Surrogate-model predictions

When the interface between La (111) and GaPO$_{4}$ (01$\bar{1}$2) is calculated with surrogate r2SCAN+rVV10 (remark: this method failed a lab check: a work of adhesion's change between two substrates), the work of separation is 2.46 J m-2.